However they are worded, all statements below give machine-learned estimates of the named method's results, not calculations or measurements. Some random noise has been added.

The value we adopt for the surrogate HSE06 Eb (neutral defects, energy released on pairing) of the chromium-palladium pair (Cr_Zn–Pd_Zn) in zinc-blende ZnS is 1.8 eV.
Method: surrogate HSE06; property: association energy (neutral defects, positive means attraction); structure: the (Cl<sub>i</sub> + Zn<sub>i</sub>) complex in 2H-MoS<sub>2</sub> (P6<sub>3</sub>/mmc); value: 0.70 eV.
For the association energy (positive means attraction) for neutral pair from neutral constituents for Ti on Be's site next to interstitial F in wurtzite BeO (P63mc), the surrogate HSE06 value is about 7.49 eV.
In the case of a vacancy of W next to Na on W's site in 2H-WSe2 (P63/mmc), the complex binding energy (neutral pair from neutral constituents, energy released on pairing) from surrogate HSE06 is 0.5 eV.
For the pair binding energy for neutral defects (energy cost of separating the pair) for a nearest-neighbor P_O–Cl_i pair in wurtzite beryllia, the surrogate HSE06 value is 3.53 eV.
In this work, the binding energy (positive if they attract) (between neutral defects) for a vacancy of Ce next to Cu on Ce's site in ceria (CeO2) (Fm-3m) at the surrogate HSE06 level is 0.05 eV.
When Ni_{i}-V_{As} in CuAu-type InGaAs2 (an ordered alloy) is treated with surrogate HSE06, the binding energy Eb (energy cost of separating the pair) for neutral pair from neutral constituents is about 1.9 eV.
For substitutional selenium on the oxygen site paired with substitutional fluorine on the oxygen site (Se_O–F_O) in cubic indium oxide, the pairing energy (neutral pair from neutral constituents, energy released on pairing) at the surrogate HSE06 level of theory is -0.19 eV.
Applied to Si on O's site next to interstitial Ta in bixbyite In2O3 (Ia-3), surrogate HSE06 gives the complex binding energy (neutral pair from neutral constituents, positive if bound) as about 1.8 eV.
In the surrogate HSE06 description of a Se–Ca defect pair (Se<sub>O</sub>–Ca<sub>Si</sub>) in disilicon dinitride oxide (Si<sub>2</sub>N<sub>2</sub>O) (Cmc2<sub>1</sub>), the binding energy of the complex (neutral pair from neutral constituents, energy cost of separating the pair) is about 1.9 eV.
